Machine-learning estimates, not calculations

According to ML-predicted HSE06, Ga on C's site next to Mg on C's site in 4H-SiC in P63mc has a binding energy associated with Ga_C(0) + Mg_C(0) → Ga_C–Mg_C(0) of 1.48 eV.
According to ML-HSE06, O on N's site next to interstitial Li in 2H-AlN has a binding energy associated with O_N(+1) + Li_i(+1) → O_N–Li_i(+2) of -0.7 eV.
At the estimated HSE06 level, P on O's site next to a vacancy of O in monoclinic HfO2 shows a pair binding energy at total charge 0 of 1 eV.
At the estimated HSE06 level, F on N's site next to Re on B's site in BN in F-43m shows a binding energy (positive if they attract) (F_N(-1) + Re_B(-1) → F_N–Re_B(-2)) of 3.64 eV.
According to ML-predicted HSE06, the Mg-on-Al substitution adjacent to Zr on the Al sublattice in θ-Al2O3 (remark: shallow levels aren't counted) has a -1/-2 thermodynamic level (from VBM) of 6.33 eV.
At the surrogate HSE06 level, As on the Ga site next to an extra, interstitial K atom in wurtzite GaN shows a fixed-charge binding energy for As_Ga(0) + K_i(+1) → As_Ga–K_i(+1) of 0.4 eV.
At the ML-estimated HSE06 level, H on C's site next to interstitial C in C in Fd-3m shows an energy gain upon H_C(-1) + C_i(+1) + h⁺ → H_C–C_i(+1) of 7.65 eV.
At the ML-estimated HSE06 level, Si on interstitial sites carrying total charge 0 in CaF2 (fluorite-type) shows an activation energy for migration of 0.87 eV.
At the estimated HSE06 level, the Hf_Mg-Hf_Mg complex in MgO in Fm-3m shows a fixed-charge binding energy for Hf_Mg(+2) + Hf_Mg(+2) → Hf_Mg–Hf_Mg(+4) of -1.73 eV.
At the ML-predicted HSE06 level, a nearest-neighbor pair of a chromium interstitial and a nitrogen atom occupying a tellurium site in zinc-blende ZnTe shows a pair binding energy for a Fermi level at the valence band's top of 1.13 eV.
According to ML-HSE06, the As_O-F_i complex in wurtzite BeO (remark: shallow levels aren't counted) has a transition level above valence band (-1/-2) of 4.79 eV.
At the ML-estimated HSE06 level, the Ga_Ge-O_i pair in SiGe, ordered as zinc blende (the real alloy is random) shows a binding energy (positive if they attract) (between neutral defects) of 0.12 eV.
At the ML-HSE06 level, one Cu atom in an interstitial position and Pt on the Si sublattice side by side in diamond cubic Si in Fd-3m (remark: shallow levels aren't counted) shows a thermodynamic +1/0 level above the valence band of 0.47 eV.
At the ML-predicted HSE06 level, the nearest-neighbour configuration of Na substituting for B and one Be atom in place of a host B atom in cubic BAs in F-43m shows a defect-pair binding energy for Be_B(-1) + Na_B(0) → Be_B–Na_B(-1) of 0.31 eV.
According to ML-predicted r2SCAN, Cr migration by the interstitial mechanism in ZrO2 in P42/nmc (tetragonal, charge 0) has a migration energy of 1.84 eV.
At the ML-estimated HSE06 level, Zn replacing a Zr atom beside substitutional Se on the O sublattice in HfZrO4 in Pc (an ordered alloy) (remark: shallow levels aren't counted) shows a +2/0 thermodynamic level (from VBM) of 1.83 eV.